These calculated values have been blurred a little, so none is exact.

In approximate HSE06+SOC, the conduction band offset (AlAs<sub>0.9375</sub>P<sub>0.0625</sub> relative to Al<sub>0.0625</sub>Ga<sub>0.9375</sub>As) associated with the junction between AlGaAs (Al fraction 0.0625) and AlAsP (P fraction 0.0625) (substrate: Al<sub>0.4375</sub>Ga<sub>0.5625</sub>As(110)) is -0.1 eV.
Evaluating the conduction band offset (Al<sub>0.6875</sub>Ga<sub>0.3125</sub>P relative to AlAs<sub>0.125</sub>P<sub>0.875</sub>) for the junction between AlAsP (P fraction 0.875) and AlGaP (Al fraction 0.6875) (substrate: GaP(110)) with approximate HSE06+SOC gives 0.32 eV.
The conduction band offset (In<sub>0.5</sub>Al<sub>0.5</sub>As relative to Al<sub>0.8125</sub>Ga<sub>0.1875</sub>As<sub>0.625</sub>Sb<sub>0.375</sub>) for Al0.8125Ga0.1875As0.625Sb0.375/In0.5Al0.5As on InP(001), according to approximate HSE06+SOC, is about -0.39 eV.
For BiInO3/LaSc0.5Lu0.5O3 on BiInO3(001) (remark: this method failed a lab check: barrier for electrons), we find the approximate dielectric-dependent hybrid+SOC conduction band offset (LaSc<sub>0.5</sub>Lu<sub>0.5</sub>O<sub>3</sub> relative to BiInO<sub>3</sub>) to be 2.4 eV.
The approximate HSE06+SOC data give the conduction band offset (ZnSe<sub>0.875</sub>Te<sub>0.125</sub> relative to Zn<sub>0.875</sub>Cd<sub>0.125</sub>Se) for the junction between ZnCdSe (Zn fraction 0.875) and ZnSeTe (Te fraction 0.125) (substrate: GaAs(001)) as about 0.10 eV.
Applied to the junction between ZnSSe (Se fraction 0.9375) and ZnSeTe (Te fraction 0.125) (substrate: GaAs(001)), approximate HSE06+SOC gives the conduction band offset (ZnSe<sub>0.875</sub>Te<sub>0.125</sub> relative to ZnS<sub>0.0625</sub>Se<sub>0.9375</sub>) as about 0.0 eV.
For the conduction band offset (YAl<sub>0.75</sub>In<sub>0.25</sub>O<sub>3</sub> relative to Sr<sub>0.5</sub>Pb<sub>0.5</sub>Hf<sub>0.25</sub>Ge<sub>0.75</sub>O<sub>3</sub>) for the junction between Sr<sub>0.5</sub>Pb<sub>0.5</sub>Hf<sub>0.25</sub>Ge<sub>0.75</sub>O<sub>3</sub> and YAl<sub>0.75</sub>In<sub>0.25</sub>O<sub>3</sub> (substrate: Sr<sub>0.5</sub>Pb<sub>0.5</sub>Hf<sub>0.25</sub>Ge<sub>0.75</sub>O<sub>3</sub>(001)) (remark: this method failed a lab check: barrier for electrons), the approximate dielectric-dependent hybrid+SOC value is about 2.50 eV.
Next is ZnS0.3125Se0.6875/Hg0.3125Mg0.6875S on GaAs(001), where approximate HSE06+SOC puts the conduction band offset (Hg<sub>0.3125</sub>Mg<sub>0.6875</sub>S relative to ZnS<sub>0.3125</sub>Se<sub>0.6875</sub>) at -0.58 eV.
When PbHf0.75Ge0.25O3/BaTiO3 on KTa0.75Nb0.25O3(001) (remark: this method failed a lab check: barrier for electrons) is treated with approximate dielectric-dependent hybrid+SOC, the conduction band offset (BaTiO<sub>3</sub> relative to PbHf<sub>0.75</sub>Ge<sub>0.25</sub>O<sub>3</sub>) is about -0.50 eV.
Our approximate HSE06+SOC estimate of the conduction band offset (In<sub>0.875</sub>Al<sub>0.125</sub>As relative to InAs<sub>0.6875</sub>P<sub>0.3125</sub>) for the junction between InAsP (P fraction 0.3125) and InAlAs (In fraction 0.875) (substrate: InAs<sub>0.6875</sub>P<sub>0.3125</sub>(001)) is -0.10 eV.
As for the junction between InAsSb (Sb fraction 0.3125) and AlGaSb (Al fraction 0.5625) (substrate: InAs<sub>0.6875</sub>Sb<sub>0.3125</sub>(001)) (remark: a layer has next to no gap), the conduction band offset (Al<sub>0.5625</sub>Ga<sub>0.4375</sub>Sb relative to InAs<sub>0.6875</sub>Sb<sub>0.3125</sub>) with approximate HSE06+SOC comes out at about 1.2 eV.
Result for the junction between Cd<sub>0.3125</sub>Mg<sub>0.6875</sub>S<sub>0.0625</sub>Se<sub>0.9375</sub> and Cd<sub>0.5</sub>Mg<sub>0.5</sub>S<sub>0.4375</sub>Se<sub>0.5625</sub> (substrate: InP(001)), approximate HSE06+SOC level, conduction band offset (Cd<sub>0.5</sub>Mg<sub>0.5</sub>S<sub>0.4375</sub>Se<sub>0.5625</sub> relative to Cd<sub>0.3125</sub>Mg<sub>0.6875</sub>S<sub>0.0625</sub>Se<sub>0.9375</sub>): -0.24 eV.
In the case of In0.875Al0.125As0.0625P0.9375/InP on InP(001), the conduction band offset (InP relative to In<sub>0.875</sub>Al<sub>0.125</sub>As<sub>0.0625</sub>P<sub>0.9375</sub>) from approximate HSE06+SOC is -0.1 eV.
